* cubic rubidium magnesium trifluoride (RbMgF₃) (space group Pm3̄m), at a temperature of 300 K: ML-r2SCAN+U Λ_median of heat-carrying phonons 12.7 nm
* orthorhombic CrScZnO₄ (space group Imma), at a temperature of 300 K: ML-r2SCAN+U Λ_median of heat-carrying phonons 168 nm
* trigonal RuYTeO₆ (space group P3̄1c), at a temperature of 300 K: ML-DFT-r2SCAN Λ_median of heat-carrying phonons 40 nm
* cubic AlIrRuTi (space group F4̄3m), at a temperature of 300 K: ML-DFT-r2SCAN Λ_median of heat-carrying phonons 85 nm
* BiSrO3 (space group P21/c), at 300 K: ML-DFT-r2SCAN Λ_median of heat-carrying phonons 9.4 nm
* monoclinic WSrTeO₅F₂ (space group P2₁/c), at a temperature of 300 K: ML-DFT-r2SCAN Λ_median of heat-carrying phonons 7.4 nm
* TeO (space group Pmn21), at 300 K: ML-r2SCAN+rVV10 Λ_median of heat-carrying phonons 14.0 nm
* monoclinic ordered Cs₀.₄Rb₀.₆CoF₃ (space group P2₁), at a temperature of 300 K: ML-r2SCAN+U Λ_median of heat-carrying phonons 9.5 nm